formula & space group & functional & optical permittivity ε$_{opt}$ \\
\hline
monoclinic MoO$_{8}$P$_{2}$ & C2/m, No. 12 & ML-HSE06 & 3.49 \\